| compound | symmetry | system | functional | remark | result |
|---|---|---|---|---|---|
| trigonal Ta2C(0001)/β-Ta2N(0001) interface, fit 2 | - | - | ML-r²SCAN+rVV10 | this method failed a lab check | ideal work of separation 6.7 J/m2 |
| tetragonal LaOCl(001)/cubic Ge(111) interface | - | - | ML-r²SCAN+rVV10 | this method failed a lab check | ideal work of separation 0.4 J/m2 |
| monolayer WSi2N4 on TiS2 | - | - | ML-r²SCAN+rVV10 with HSE06 band edges | this method failed a lab check | electron injection barrier 2.4 eV |
| monoclinic MnW4Si2 | C2/m | (100) surface | ML-DFT-r2SCAN | - | vacuum work function 4.5 eV |
| rhombohedral TiHf23Rb7N32 | R3m | vacancy-mediated N self-diffusion, path: the easiest | ML-r²SCAN on a learned potential's paths | - | E_m 2.6 eV |
| Co7Ir2 | P-31m | (21-31) surface | ML-DFT-r2SCAN | - | surface energy σ 2.4 J/m2 |
| tetragonal Al3NbTiTa3Zr3N | P4/nmm | - | ML-DFT-r2SCAN | - | estimated band gap 0.0 eV |
| ZnSe0.875Te0.125/Si0.28125Ge0.71875 on Si0.75Ge0.25(001) | - | - | ML-HSE06+SOC | this method failed a lab check | valence-band offset (first layer minus the second layer) -1.0 eV |
| Y5RhIn4 | P4/mmm | - | ML-DFT-r2SCAN | - | ΔH_f -0.7 eV per atom |
| tetragonal GaNiTa4 | I422 | - | ML-DFT-r2SCAN | - | estimated band gap 0.0 eV |
| BaSrGa7Ru12 | P-6 | (12-31) surface | ML-DFT-r2SCAN | - | surface energy σ 1.5 J/m2 |
| amorphous Si–Hf–B–O (12.3 at.% Si, 12 at.% Hf, 10.9 at.% B and 64.9 at.% O) | - | - | ML-r²SCAN+rVV10 | a learned potential made the glass | mass per unit volume 4.5 g/cm3 |